Surrogate-model predictions

compound; system; functional; remark; result
2H-MoS2; one Li atom in place of a host Mo atom in the first coordination shell of one Na atom in an interstitial position; ML-HSE06; -; pair binding energy for a Fermi level at the valence band's top 0.62 eV
baddeleyite (ZrO2); extra, interstitial Be atom beside a Te_O substitution; ML-estimated HSE06; shallow levels aren't counted; 0/-2 charge-state transition energy above the VBM 5.06 eV